# Machine-learning estimates for possibly hypothetical materials (not first-principles results)

bilayer KCo3H3O3 | ML-r2SCAN+rVV10 (remark: this method failed a lab check) | work of separation W_sep 0.461 J/m2
bilayer SC4N2H4Cl2 | ML-r2SCAN+rVV10 (remark: this method failed a lab check) | work of separation W_sep 0.224 J/m2
bilayer AlTe | ML-r2SCAN+rVV10 (remark: this method failed a lab check) | work of separation W_sep 0.215 J/m2
bilayer LaAsSe4 | ML-r2SCAN+rVV10 (remark: this method failed a lab check) | work of separation W_sep 0.276 J/m2